amorphous Ni77Sr13Ti10 oxide
functional: ML-r2SCAN+rVV10
remark: a learned potential made the glass
mean coordination of the cations: 5.05